Machine-learning estimates, not calculations

ML-estimated r²SCAN+rVV10 predicts that hexagonal WN(101̄0)/grossite CaAl₄O₇(100) (remark: this method failed a lab check: work of separation) has a separation work of 0.9 J/m². ML-estimated r²SCAN+rVV10 gives trigonal Ge₂As₂Te₅(0001)/tetragonal La₂O₂Te(101) a separation work of 0.4 J/m². ML-estimated r²SCAN+rVV10 predicts that Pm-3n V3Ge(100) on Pm-3m Ca3PN(100) (remark: this method failed a lab check: work of separation) has a separation work of 2.1 J/m². ML-estimated r²SCAN+rVV10 predicts that monoclinic TiO(201)/rock-salt ThSe(100) has a separation work of 1.7 J/m².